Machine-learning estimates for known or invented materials (not calculations)

IrSbS [Pbca, No. 61], Cl-for-S substitution
functional: ML-hybrid DFT (HSE06)
remark: further charges may be stable
transition level below conduction band (+1/0): 0.21 eV

lanthanum fluorosulfide (LaSF) [Pmmn, No. 59]
functional: ML-r²SCAN+rVV10
distance to the next conduction band: 0.24 eV